README: all listed values are machine-learned estimates of what the stated method would give and should not be cited as calculations or measurements. Some random noise has been added.

Entry for the ErBi (relaxed from COD 1539423)/Si (111) interface with an extra B atom between lattice sites (remark: an idealized interface): ML-estimated r²SCAN best-site segregation energy (interface minus semiconductor interior) = -2.8 eV.
With the ML-estimated HSE06 functional, the E_bind (neutral defects, isolated defects minus complex) for a defect pair of substitutional Cd on the Ge site and substitutional In on the Ge site (CdGe–InGe) in zinc-blende SiGe (F-43m, no. 216, ordered alloy) works out to about 0.1 eV.
Q: What is the ML-estimated r²SCAN bulk-to-interface transfer energy (dopant energy at the best interface site minus that in the semiconductor) for Te on a host lattice site at the interface of ZrSi2 on Ge (110) (remark: an idealized interface)? A: -2.7 eV.
Turning to substitutional Bi on the Si site in the interfacial region of alpha-FeSi2/SiGe (100) (remark: an idealized interface), the ML-estimated r²SCAN segregation energy (minimum dopant energy over interface sites minus its energy within the semiconductor) amounts to -0.80 eV.
With ML-estimated r²SCAN, the dopant segregation energy (best interface site relative to the semiconductor interior, negative if the interface is preferred) for substitutional Sb placed at the a-Ti0.8B0.2O1.63N0.18-on-SiGe (100) interface (remark: an idealized interface; a learned potential made the glass) is -0.4 eV.
In ML-estimated r2SCAN+rVV10, the interfacial work of separation associated with Sb (0001)/cubic perovskite-structured KMgF3 (110) with Mn impurities at 9.8e14 cm⁻² between film and substrate (remark: this method failed a lab check: a work of adhesion's change between two substrates) is 0.3 J m-2.
Using ML-estimated HSE06, we find that the binding energy (positive if they attract) (between neutral defects) for substitutional scandium on the silicon site neighboring a hafnium interstitial defect in zinc-blende Si0.5Ge0.5 (alloy in an ordered configuration) is 1.9 eV.
Evaluating the pairing energy (neutral pair from neutral constituents, energy cost of separating the pair) for Ag on Ge's site next to Sn on Ge's site in diamond-cubic Ge (Fd-3m) with ML-estimated HSE06 gives -0.15 eV.
The ML-estimated r²SCAN number for the relaxed separation energy per unit area of Pd (111)/A-type sesquioxide-structured La2O3 (0001) with O at a dose of 7.5e14 cm^-2 between film and substrate (remark: not checked against measurements) is 1.1 J m-2.
Within the ML-estimated HSE06 approximation, the association energy for neutral defects (positive if bound) for a B–vacancy defect pair (B_Hf–V_O) in monoclinic hafnium oxide takes the value 3.71 eV.
The ML-estimated HSE06 prediction for the binding energy (positive if they attract) (between neutral defects) of interstitial H next to interstitial Ti in rutile TiO2 (P42/mnm) is -0.3 eV.
The association energy (neutral defects, isolated defects minus complex) obtained with ML-estimated HSE06 for the Ga-Cu pair (Ga(Sn)–Cuᵢ) in rutile O₂Sn (P4₂/mnm) is 2.6 eV.
In the ML-estimated HSE06 description of substitutional Br on the S site as a nearest neighbour of the Se_S substitutional defect in 1L WS2, the neutral-pair binding energy is 0.59 eV.
For the Cr–Nb complex (Cr_Si–Nb_i) in zinc-blende Si0.5Ge0.5 (ordered mixed crystal), the ML-estimated HSE06 binding energy (positive if they attract) (between neutral defects) is 2.3 eV.
The interfacial work of separation (both surfaces relaxed, impurity retained by the one that binds it more strongly) for the Rh (111)-on-lithiophosphate-structured Li3PO4 (110) interface carrying B at 2.6 atoms per nm² (remark: this method failed a lab check: a work of adhesion's change between two substrates), according to ML-estimated r2SCAN+rVV10, is about 0.9 J m-2.
The ML-estimated HSE06 prediction for the binding energy E_b (positive means attraction) for neutral pair from neutral constituents of a substitutional vanadium impurity at the germanium site paired with a substitutional oxygen impurity at the silicon site in zinc-blende Si0.5Ge0.5 (alloy in an ordered configuration) is 2.6 eV.
[ML-estimated r²SCAN] The interfacial work of separation (both surfaces relaxed, impurity retained by the one that binds it more strongly) for the CuPd (110)/rock salt-structured VN (001) interface with Cl at a dose of 1.2e15 cm^-2 (remark: not checked against measurements) is 0.88 J m-2.
Modelling the Pb (001)/Fe2P-structured Pd2Si (10-11) interface with O at an areal density of 11.7 nm^-2 (remark: not checked against measurements) with ML-estimated r²SCAN, one finds that the relaxed separation energy per unit area is 1.86 J m-2.
